Surrogate-model predictions

Q: What does estimated r²SCAN+rVV10 give for VN(100) [Fm-3m] deposited on YB₂(10-10) [P6/mmm]?
A: The ideal work of separation is 3.07 J/m2.

Q: What does estimated r²SCAN+rVV10 give for Pm-3m LaCd(110) on P4/mmm MnIr(110)?
A: The ideal work of separation is 3.14 J/m2.

Q: What does estimated r²SCAN+rVV10 give for Zr₅Ge₃(10-10) [P6₃/mcm] deposited on GaF₃(10-14) [R-3c] (remark: this method failed a lab check: work of separation)?
A: The ideal work of separation is 2.76 J/m2.

Task: estimate the estimated r²SCAN+rVV10 result for the interface between Ca(001) and W-terminated WC(0001) (tungsten carbide structure) (remark: this method has passed no lab check, and failed one on pairs that react).
Answer: ideal work of separation 2.11 J/m2